ML estimates for possibly hypothetical materials

compound  theory  remark  n-type SBH [eV]
PdZn on a 4H-SiC(0001) substrate  ML-r²SCAN with HSE06 band edges  this method failed a lab check  1.66
PtSn on an InAlAs2(001) substrate  ML-r²SCAN with HSE06 band edges  this method failed a lab check  0.63
Nb5Si3 on an AlGaAs2(001) substrate  ML-r²SCAN with HSE06 band edges  this method failed a lab check  0.87
Mo2B on a Ge(100) substrate  ML-r²SCAN with HSE06 band edges  this method failed a lab check  0.56
Au2Ga on an O-terminated diamond(100) substrate  ML-r²SCAN with HSE06 band edges  this method failed a lab check  3.19
CoSn2 on a BeTe(001) substrate  ML-r²SCAN with HSE06 band edges  this method failed a lab check  1.86
HfGa3 on β-Ga2O3(100)  ML-r²SCAN with HSE06 band edges  this method failed a lab check  0.13
LaC2 on Ga2AsP(001)  ML-r²SCAN with HSE06 band edges  this method failed a lab check  0.81
Ru2Si on a β-Ga2O3(001) substrate  ML-r²SCAN with HSE06 band edges  this method failed a lab check  0.60
Mo3Ga on a 4H-SiC(000-1) substrate  ML-r²SCAN with HSE06 band edges  this method failed a lab check  1.57
Y on an AlN(10-10) substrate  ML-r²SCAN with HSE06 band edges  this method failed a lab check  2.31
Zr on an AlGaN2(0001) substrate  ML-r²SCAN with HSE06 band edges  this method failed a lab check  1.39